crystal; space group; method; remark; result
triclinic BaAu₁₅Cr₄₀; P1, triclinic; ML-DFT-r2SCAN; -; bulk modulus 100 GPa
Immm Ti₃B₄(001)/Pnma Sb₂Se₃(100) interface; -; ML-r2SCAN+rVV10 with HSE06 band edges; this method failed a lab check; electron barrier 0.42 eV